Learned estimates of DFT results.

CuHgO2 (space group C2/m) by ML-PBEsol+U (remark: without LO-TO splitting) → highest-frequency Γ mode without LO–TO splitting 639 cm^-1
AgMg3Y4 (space group P4/mmm) by ML-r²SCAN (remark: without LO-TO splitting) → highest-frequency Γ mode without LO–TO splitting 224 cm^-1
Ca4Cd8Te9Se3 (space group Cm) by ML-r²SCAN+rVV10 (remark: without LO-TO splitting) → highest-frequency Γ mode without LO–TO splitting 230 cm^-1
F6Li3Rh (space group C2/m) by ML-r²SCAN (remark: without LO-TO splitting) → highest-frequency Γ mode without LO–TO splitting 590 cm^-1
Ba2MgO6Sb (space group R-3m) by ML-r²SCAN (remark: without LO-TO splitting) → highest-frequency Γ mode without LO–TO splitting 710 cm^-1
CGeMnO5 (space group Pnnm) by ML-r²SCAN+U (remark: without LO-TO splitting) → highest-frequency Γ mode without LO–TO splitting 1503 cm^-1
FeO6SrTe (space group C2) by ML-r²SCAN (remark: without LO-TO splitting) → highest-frequency Γ mode without LO–TO splitting 698 cm^-1
Cl20F4FeRb4Sb2W2 (space group P1) by ML-r²SCAN+U+rVV10 (remark: without LO-TO splitting) → highest-frequency Γ mode without LO–TO splitting 537 cm^-1
barium manganese arsenide (space group I4/mmm) by ML-r²SCAN (remark: without LO-TO splitting) → highest-frequency Γ mode without LO–TO splitting 237 cm^-1
Al2As3Ga (space group P-42m) by ML-r²SCANh (remark: without LO-TO splitting) → highest-frequency Γ mode without LO–TO splitting 379 cm^-1
Zn3PtO5 (space group Pmn21) by ML-r²SCAN+U+rVV10 (remark: without LO-TO splitting) → highest-frequency Γ mode without LO–TO splitting 672 cm^-1
Ca2LiO15V5 (space group R3m) by ML-r²SCAN (remark: without LO-TO splitting) → highest-frequency Γ mode without LO–TO splitting 1022 cm^-1
O8PbSn7 (space group P-42m) by ML-r²SCAN+rVV10 (remark: without LO-TO splitting) → highest-frequency Γ mode without LO–TO splitting 608 cm^-1
AuIn5S8 (space group F-43m) by ML-r²SCAN (remark: without LO-TO splitting) → highest-frequency Γ mode without LO–TO splitting 351 cm^-1
ordered AgSe0.5S1.5 (space group Cc) by ML-r²SCAN (remark: without LO-TO splitting) → highest-frequency Γ mode without LO–TO splitting 389 cm^-1
Ba6N2Sn (space group C2/c) by ML-r²SCAN (remark: without LO-TO splitting) → highest-frequency Γ mode without LO–TO splitting 353 cm^-1
Sr2AsH (space group R-3m) by ML-r²SCAN (remark: without LO-TO splitting) → highest-frequency Γ mode without LO–TO splitting 709 cm^-1
AgAs2NbO8 (space group Cc) by ML-r²SCAN (remark: without LO-TO splitting) → highest-frequency Γ mode without LO–TO splitting 1010 cm^-1
Au2EuGe2 (space group I4/mmm) by ML-r²SCAN (remark: without LO-TO splitting) → highest-frequency Γ mode without LO–TO splitting 222 cm^-1
CaCdO12P4 (space group P312) by ML-r²SCAN+U (remark: without LO-TO splitting) → highest-frequency Γ mode without LO–TO splitting 1299 cm^-1
ordered BaTe0.5Se0.25S0.25 (space group P2/m) by ML-r²SCAN+rVV10 (remark: without LO-TO splitting) → highest-frequency Γ mode without LO–TO splitting 169 cm^-1
Sn3Ti2S7 (space group P42/mnm) by ML-r²SCAN+rVV10 (remark: without LO-TO splitting) → highest-frequency Γ mode without LO–TO splitting 358 cm^-1
Co3Li3MgO7 (space group I4mm) by ML-r²SCAN (remark: without LO-TO splitting) → highest-frequency Γ mode without LO–TO splitting 670 cm^-1
AuSrZn (space group Pnma) by ML-r²SCAN (remark: without LO-TO splitting) → highest-frequency Γ mode without LO–TO splitting 150 cm^-1
Ba8GdMn6NdO24 (space group Amm2) by ML-r²SCAN+U (remark: without LO-TO splitting) → highest-frequency Γ mode without LO–TO splitting 737 cm^-1
F24GaLa7 (space group P-1) by ML-r²SCAN (remark: without LO-TO splitting) → highest-frequency Γ mode without LO–TO splitting 516 cm^-1
Cu4Rb2S9Y4 (space group C2/m) by ML-r²SCAN (remark: without LO-TO splitting) → highest-frequency Γ mode without LO–TO splitting 340 cm^-1
C6H12V6O10Sr (space group P-1) by ML-r²SCAN+rVV10 (remark: without LO-TO splitting) → highest-frequency Γ mode without LO–TO splitting 3425 cm^-1
In2CrO6 (space group P42/mnm) by ML-PBE0 (remark: without LO-TO splitting) → highest-frequency Γ mode without LO–TO splitting 770 cm^-1
AlMnS5Sr2 (space group P1) by ML-r²SCAN (remark: without LO-TO splitting) → highest-frequency Γ mode without LO–TO splitting 479 cm^-1
CaSbY (space group I4/mmm) by ML-r²SCAN+rVV10 (remark: without LO-TO splitting) → highest-frequency Γ mode without LO–TO splitting 214 cm^-1
BaMnO6Sb (space group P312) by ML-r²SCAN+U (remark: without LO-TO splitting) → highest-frequency Γ mode without LO–TO splitting 660 cm^-1